Machine-learning estimates, not calculations

- wurtzite GaN, K interstitial neighboring Li substituting for Ga: surrogate HSE06 binding energy (positive if they attract) (Li_Ga(-1) + K_i(+1) → Li_Ga–K_i(0)) 1.21 eV
- 3C-SiC (F-43m), Ba on Si's site next to In on C's site: surrogate HSE06 binding energy (positive if they attract) (Fermi level at mid-gap) 2.5 eV
- baddeleyite-type HfO₂, Si substituting for Hf neighboring P substituting for Hf: ML-predicted HSE06 binding energy (positive if they attract) (P_Hf(-1) + Si_Hf(0) → P_Hf–Si_Hf(-1)) 0.79 eV